- orthorhombic FeAl₆(100)/hexagonal AlN(112̄0) interface: ML-r2SCAN+rVV10 (remark: this method failed a lab check) work of separation 1.94 J m⁻²
- cubic Pd₁₃Te₃(110)/hexagonal WN(101̄0) interface: ML-r2SCAN+rVV10 (remark: this method failed a lab check) work of separation 1.85 J m⁻²